Neural-network predictions for known or invented materials:

| Formula | Space group | System | Theory | Remark | Result |
|---|---|---|---|---|---|
| a-SiO2/a-HfO2 (oxide layer: 75% Ge + 25% Zr) | - | - | ML-DFT-r2SCAN | a learned potential made the glass; this method failed a lab check; the HfO2 is largely crystalline | threshold voltage shift -0.076 V |
| TiCoSi | Pnma, no. 62 | - | ML-DFT-r2SCAN | - | shear modulus of elasticity 110 GPa |
| C | P6_3/mmc, no. 194 | dilute Se dopant | ML-r2SCAN+rVV10 | - | solution energy E_sol (elemental solute reference) 6.04 eV |
| K2SnCl6(100) on a hexagonal CdS(10-10) substrate | - | - | ML-r2SCAN+rVV10 | this method failed a lab check | work of separation W_sep 0.27 J/m^2 |